Estimates, from a fitted model

Columns: ML-estimated thermal conductivity [W m⁻¹ K⁻¹]; ML-estimated modulus of compression [gigapascals]; ML-estimated formation enthalpy [eV per atom]
Sr7Fe6O14 = 4.45, 110, -2.40
ScRh3B0.6Si0.4 = 19.2, 210, -0.86
RbDyCdSe3 = 1.02, 28, -1.53
NbSe2F = 2.49, 32, -1.54
Na2Te8O17 = 1.33, 40, -1.24
P6_3mc Sc0.13Ga0.87N = 16.0, 180, -0.86
GdOSbSe2 = 1.49, 60, -1.70
RbBr0.9I0.1 = 1.76, 14, -1.99
RbAlTe2 = 1.12, 16, -0.97
Ag3NbS3.7Se0.3 = 0.71, 28, -0.52
NaFe2P2 = 7.8, 63, -0.56
Cd0.11Sr0.89F2 = 2.70, 72, -4.01
I-42m Zn2SiS4 = 3.55, 56, -0.97
Lu2Se3O12 = 3.10, 54, -1.77
Zr0.87Y0.13O1.926 = 2.38, 180, -3.78
AlSi2H0.9K0.1O6 = 4.07, 64, -2.96